Machine-learning estimates, not calculations

Pm-3m ZrIr3(100) on Pm-3n Cr3Si(100) was studied in ML-r2SCAN+rVV10, where its work of separation W_sep equals 5.31 J/m2.
Within ML-r2SCAN+rVV10, tetragonal Ta2B(001)/orthorhombic YGe3(010) is found to have a work of separation W_sep of 4.34 J/m2.
Within ML-r2SCAN+rVV10, a film of TiN(001) on TiO2(101) (rutile type) (remark: this method failed a lab check: a work of adhesion's change between two substrates) is found to have a work of separation W_sep of 1.17 J/m2.
orthorhombic PtSi(100)/trigonal Zr5Te6(10-10) was studied in ML-r2SCAN+rVV10, where its work of separation W_sep equals 1.76 J/m2.
Within ML-r2SCAN+rVV10, tetragonal TaAs(103)/rhombohedral PdCoO2(01-15) is found to have a work of separation W_sep of 2.34 J/m2.
Within ML-r2SCAN+rVV10, rhombohedral NaScO2(10-11)/hexagonal GaN(10-10) is found to have a work of separation W_sep of 1.94 J/m2.
Within ML-r2SCAN+rVV10, Fm-3m YH2(111) on P63/mmc La(0001) is found to have a work of separation W_sep of 1.75 J/m2.
tetragonal FePd(001)/tetragonal CoPt(001) was studied in ML-r2SCAN+rVV10, where its work of separation W_sep equals 6.01 J/m2.